Surrogate-model predictions:

ML-DFT (r2SCAN) run on GaScPr₂O₆ [#14] finished: volume = 12.3 Å³ per atom
ML-DFT (r2SCAN) run on TbZnB5O10 [Ibam], at 300 K finished: isochoric heat capacity = 2.42 MJ/(m³ K)
ML-DFT (r2SCAN) run on Ga₂PtFe [#123] finished: largest spin moment within a sphere = 2.63 μB
ML-DFT (r2SCAN) run on strontium iodate (Sr(IO₃)₂) [#4] finished: largest thickness coupling k2 = 25.48 %
ML-r²SCAN+rVV10 run on Pb(111) on top of MoN-ended MoN(112̄0) finished: spacing = 2.37 Å
ML-DFT (r2SCAN) run on AgCo₁₁Mn₂Ce₂La₃ [#38] finished: interband ε2 (2 eV) = 23.8
ML-DFT (r2SCAN) run on W₃₁N₄₈ [#38] finished: elastic constant (C33) = 535 GPa
ML-r²SCAN+rVV10 run on amorphous Nb44Mo34Hf22 oxide (remark: a learned potential made the glass) finished: mean coordination of the cations = 5.50
ML-DFT (r2SCAN) run on AlTl₂RbF₆ [#166] finished: density = 5.91 g/cm³
ML-DFT (r2SCAN) run on Sr3PbO5 [P4/ncc], (101) surface finished: filled surface states above valence top = 0.483 eV
ML-DFT (r2SCAN) run on ordered Hf₀.₂₅Ti₀.₇₅ [#191] finished: density = 7.19 g/cm³
ML-DFT (r2SCAN) run on Ti₂MgBa₂O₇ [#113] finished: largest longitudinal g = 28 mV m/N
ML-DFT (r2SCAN) run on TaTi₂ZrN₄ [#10] (remark: probably metallic, and in good metals electrons carry most of the heat) finished: minimum lattice thermal conductivity = 2.00 W/(m K)
ML-hybrid DFT (HSE06) run on BiRhBa₃ [#221] finished: predicted band gap with spin-orbit coupling = 0.02 eV
ML-DFT (r2SCAN) run on U₃Zn₂Ni₁₄B₆Ru₉ [#1] finished: unscreened plasma energy of free electrons = 1.95 eV
ML-DFT (r2SCAN) run on Ba2Pd3PtGa4 [P-4m2] finished: interband ε2 (1.5 eV) = 20.6
ML-DFT (r2SCAN) run on Ba4Zn3Ge20 [Pm-3n] finished: cohesive energy = 3.60 eV/atom
ML-DFT (r2SCAN) run on Mn₅Nb₃ [#98] finished: volume = 15.0 Å³ per atom
ML-DFT (r2SCAN) run on InMn₂NaTe₂O₂ [#2] finished: mean field temperature = 487 K
ML-r²SCAN shifted to the HSE06 gap run on MoRb₃O₃F₃ [#146] finished: refractive index at 589 nm (across c) = 1.69
ML-DFT (r2SCAN) run on Zr₁₄HfSc [#38] finished: absorption of a small sphere in water (700 to 1350 nm) = 4.05 μm²/μm³
ML-DFT (r2SCAN) run on Al4Sn6Ge2Pt3 [P-6m2] finished: volume = 22.0 Å³ per atom
ML-DFT (r2SCAN) run on AuAg₇Se₂ [#12] finished: predicted band gap with spin-orbit coupling = 0.00 eV
ML-DFT (r2SCAN) run on WMgC₂ [#62] finished: states at Fermi level with spin-orbit coupling = 0.224 per eV per atom
ML-r²SCAN+rVV10 run on BeCaSi [#194] finished: interband ε2 (0.5 eV) = 0.78
ML-r²SCAN shifted to the HSE06 gap run on ScGeNbO6 [R-3] finished: refractive index at 589 nm = 2.19
ML-DFT (r2SCAN) run on TaZrHf₂Sb [#123] finished: least unscreened plasma energy over polarisations = 3.99 eV
ML-DFT (r2SCAN) run on Ti₄ZnSe₃ [#166] finished: elastic constant (C12) = 61 GPa
ML-DFT (r2SCAN) run on AgInY₇Se₅ [#166] finished: rms Fermi velocity = 3.85 ×10⁵ m/s
ML-DFT (r2SCAN) run on double perovskite strontium yttrium tantalate finished: mean sound speed = 3.95 km/s
ML-r²SCAN+U run on WBiKO₆ [#74] finished: volume = 15.8 Å³ per atom
ML-DFT (r2SCAN) run on Cr₃LaO₆ [#63], neutral V_Cr center finished: change of the net moment by a vacancy = 2.218 μB